Task: estimate the ML-r2SCAN+D3 result for amorphous As22Ge10S68 (remark: a learned potential made the glass).
Answer: predicted Eg excluding tail states 2.30 eV

Q: What does ML-RPBE give for the (301) surface of BaMg4ZnCuIr3 (space group P42/mnm)?
A: The hydrogen adsorption energy calculated with the RPBE functional is -0.66 eV.